Estimates for ideal, clean interfaces

ML-predicted r2SCAN+rVV10 predicts that Pbcn CaNb2O6(010) on P4/mbm RbAlF4(001) has a work of separation (WoS) of 0.19 J m-2.
ML-predicted r2SCAN+rVV10 gives Pm-3m FeNi3(100) on Pm-3m Ba3SnO(100) a work of separation (WoS) of 2.11 J m-2.
ML-predicted r2SCAN+rVV10 gives Ca(111) on C(111) (diamond structure) (remark: this method failed its lab check) an interfacial cleavage energy of 1.62 J m-2.
ML-predicted r2SCAN+rVV10 predicts that P4/mmm MnPt(001) on Im-3m Nb(110) has a work of separation (WoS) of 4.44 J m-2.
ML-predicted r2SCAN+rVV10 gives the cubic Pd(110)/rhombohedral Bi2Te3(0001) interface (remark: this method failed a lab check: work of separation) a work of separation (WoS) of 2.15 J m-2.
ML-predicted r2SCAN+rVV10 predicts that the cubic SrHg(111)/cubic CoAl2O4(111) interface (remark: this method failed a lab check: work of separation) has a work of separation (WoS) of 2.27 J m-2.
ML-predicted r2SCAN+rVV10 predicts that the cubic Na(110)/orthorhombic Co2Si(101) interface has a work of separation (WoS) of 1.57 J m-2.
ML-predicted r2SCAN+rVV10 predicts that the cubic MgSe(100)/cubic SiGe(110) interface has a work of separation (WoS) of 0.71 J m-2.
ML-predicted r2SCAN+rVV10 predicts that the tetragonal BaNb4O6(100)/cubic PtAl(110) interface has a work of separation (WoS) of 2.63 J m-2.
ML-predicted r2SCAN+rVV10 gives the cubic HoTl(111)/cubic AlSb(110) interface (remark: this method failed a lab check: work of separation) a work of separation (WoS) of 1.48 J m-2.
ML-predicted r2SCAN+rVV10 predicts that the hexagonal Nd(0001)/cubic MgPd(111) interface has a work of separation (WoS) of 2.66 J m-2.
ML-predicted r2SCAN+rVV10 gives the cubic Sc3InN(110)/cubic Nb3Pt(110) interface a work of separation (WoS) of 3.33 J m-2.